# Approximate values from a learned model for materials that may not exist (not simulated directly)

Formula  Symmetry  Method  Size of the spin polarisation at Fermi level [%]
Ca3NiTe3H4  Ibam  ML-r2SCAN meta-GGA  2
Mg2IrO4  P2/m  ML-r²SCAN+rVV10  12